Estimated by a model fitted to DFT

zinc-blende GaAs in F-43m, nearest-neighbour pair of one Sb atom in place of a host Ga atom and the Sn-on-Ga substitution by estimated HSE06 -> complex binding energy for total charge +3 -0.59 eV
4H-SiC, nearest-neighbor pair of a C interstitial and substitutional Pd on the C sublattice by ML-HSE06 -> neutral-state association energy 2.49 eV
zinc-blende CdTe, one W atom in place of a host Cd atom next to C at a site normally held by Te by estimated HSE06 -> defect-pair binding energy for C_Te(-2) + W_Cd(+2) → C_Te–W_Cd(0) 1.59 eV
diamond cubic Si in Fd-3m, V_Si vacancy paired with a C_i interstitial by ML-estimated HSE06 -> binding energy of the pair in charge state 0 3.23 eV
diamond, Co_i interstitial next to an extra, interstitial Cu atom by surrogate HSE06 -> pair binding energy for a Fermi level at mid-gap 0.21 eV
rutile SnO2 in P42/mnm, Ge_Sn-O_Sn complex by ML-HSE06 -> binding energy (positive if they attract) (Ge_Sn(0) + O_Sn(0) → Ge_Sn–O_Sn(0)) 0.34 eV
α-Al2O3, C on Al's site next to Sc on Al's site by surrogate HSE06 (remark: shallow levels aren't counted) -> transition level for +2/+1 relative to the VBM 0.69 eV
h-BN, 1NN complex of one Sn atom in place of a host B atom with a single Zn atom replacing B by surrogate HSE06 (remark: shallow levels aren't counted) -> energy of the +1/0 transition below the conduction band bottom 4.62 eV
wurtzite AlN in P63mc, Be-on-Al substitution directly beside substitutional Sc on the Al site by ML-predicted HSE06 -> binding energy for E_F pinned at the valence band's top 0.12 eV
germanium, Ge-site K with an adjacent Ge vacancy carrying total charge -2 by surrogate HSE06 -> migration barrier 1.91 eV
zinc-blende GaP in F-43m, vacancy on the Ga site beside S replacing a P atom by ML-estimated HSE06 -> pair binding energy for a Fermi level at the valence band's top 0.59 eV
hexagonal La2O3, nearest-neighbour configuration of Se occupying one O site and Mo on the La sublattice by ML-HSE06 -> neutral binding energy 1.11 eV
HfZrO4 in Pc, selenium on the oxygen site paired with tantalum substituting for hafnium, an ordered alloy by surrogate HSE06 -> complex binding energy with E_F at mid-gap 0.35 eV
cubic Y2O3 in Ia-3, 1NN complex of the Ge-on-Y substitution with Cl substituting for O by surrogate HSE06 (remark: shallow levels aren't counted) -> transition level for 0/-1 relative to the VBM 4.72 eV
ZB InP, Al-on-In substitution in the first coordination shell of Ta occupying one In site by ML-predicted HSE06 -> binding energy (positive if they attract) (Al_In(0) + Ta_In(+1) → Al_In–Ta_In(+1)) -0.02 eV
fluorite CaF2, single O interstitial next to interstitial H by estimated HSE06 (remark: shallow levels aren't counted) -> ε(0/-1) above the valence band maximum 3.65 eV
wurtzite GaN in P63mc, nearest-neighbor pair of a fluorine atom at an interstitial site and tin replacing a gallium atom by ML-predicted HSE06 -> binding energy (positive if they attract) (Fermi level at mid-gap) 0.62 eV
rhombohedral LaAlO3, complex of Mg in place of one Al atom and Zn replacing a La atom by ML-estimated HSE06 -> binding energy (positive if they attract) (Mg_Al(+1) + Zn_La(+1) → Mg_Al–Zn_La(+2)) 0.86 eV
beta-Ga2O3 in C2/m, missing O atom next to a Li interstitial by ML-HSE06 -> binding energy at E_F = the conduction band's bottom 0.17 eV
monoclinic HfO2 in P21/c, O occupying one Hf site as a nearest neighbour of O substituting for Hf by surrogate HSE06 -> pair binding energy at total charge -4 0.97 eV
α-quartz SiO2 in P3221, Ge substituting for Si next to a C atom at an interstitial site by ML-estimated HSE06 -> binding energy (positive if they attract) (Ge_Si(0) + C_i(+2) → Ge_Si–C_i(+2)) 0.41 eV
BeO in P63mc, Hf migration by the interstitial mechanism, wurtzite, charge +2 by ML-estimated r2SCAN -> hopping barrier for long-range diffusion 1.62 eV
ZnO, interstitial Fe atom in the 0 charge state, wurtzite by ML-HSE06 -> migration barrier 0.69 eV
bulk 2H-WSe2, complex of As replacing a Se atom and a N atom occupying a Se site by ML-predicted HSE06 -> complex binding energy with E_F at the valence band's top 0.34 eV
rutile GeO2, La occupying one Ge site next to the Y-on-Ge substitution by ML-estimated HSE06 -> stabilization energy of the pair in La_Ge(0) + Y_Ge(-1) → La_Ge–Y_Ge(-1) 0.43 eV
Rh in Fm-3m, Se(Rh) diffusing via V(Rh), fcc by ML-predicted r2SCAN -> migration barrier 1.54 eV
anatase TiO2, Fe_i interstitial beside a Co interstitial by ML-estimated HSE06 (remark: shallow levels aren't counted) -> +6/+5 ionization level above the VBM 1.13 eV
bixbyite In2O3, nearest-neighbor pair of substitutional Nb on the In sublattice and a C_O substitution by surrogate HSE06 -> stabilization energy of the pair in C_O(+2) + Nb_In(+2) + 4 e⁻ → C_O–Nb_In(0) 0.96 eV
crystalline InGaZnO4, with Ga and Zn ordered in rows, Si at a site normally held by In as a nearest neighbour of a vacant Zn site by estimated HSE06 (remark: shallow levels aren't counted) -> +2/-1 level relative to the VBM 0.96 eV
β-Si3N4, complex of a Sr atom occupying a Si site and a H interstitial by estimated HSE06 (remark: shallow levels aren't counted) -> -1/-3 level, VBM-referenced 4.94 eV
ZrO2 in P42/nmc, vacancy-mediated Sc diffusion, tetragonal, on Zr's site, paired with a vacancy of Zr, charge -5 by ML-predicted r2SCAN -> diffusion barrier 2.97 eV
bulk 2H-WS2, complex of Sr substituting for W and Ti at a W site by ML-HSE06 -> binding energy (Fermi level at the valence band's top) 1.01 eV